Output of a DFT surrogate for possibly hypothetical materials.

crystal  theory  remark  work per unit area to separate the interface into two free surfaces [J m⁻²]
P4/nmm BiOF(001) on P3221 SiO2(10-10)  ML-r2SCAN+rVV10  this method failed a lab check  2.09
Ga2AsP(100) [zincblende (110)]/Na2O(111)  ML-r2SCAN+rVV10  this method failed a lab check  0.35
δ-NbN(100)/Mg2PN3(100)  ML-r2SCAN+rVV10  this method failed a lab check  1.31
ScB2(0001)/AlN(10-10), lattice match 4  ML-r2SCAN+rVV10  this method failed a lab check  2.82
orthorhombic CsPbBr3(010)/Bi2O2Se(103)  ML-r2SCAN+rVV10  this method failed a lab check  0.60
Zr2N2S(0001)/LaYO3(100)  ML-r2SCAN+rVV10  this method failed a lab check  1.81
Pnma SrHfO3(010) on P213 CoSi(110)  ML-r2SCAN+rVV10  this method failed a lab check  1.51
Fm-3m NdN(100) on Fd-3m C(110)  ML-r2SCAN+rVV10  this method failed a lab check  1.37
HfO2(010) (Pbca)/Ag2BaS2(10-11)  ML-r2SCAN+rVV10  this method failed a lab check  0.88
Sr2Nb2O7(010)/ZnTiO3(0001)  ML-r2SCAN+rVV10  this method failed a lab check  1.05
AgBr(100)/AlInP2(100) [zincblende (110)]  ML-r2SCAN+rVV10  this method failed a lab check  0.90
P63/mmc Cd(10-11) on P42/mnm RuO2(100), fit 4  ML-r2SCAN+rVV10  this method failed a lab check  1.44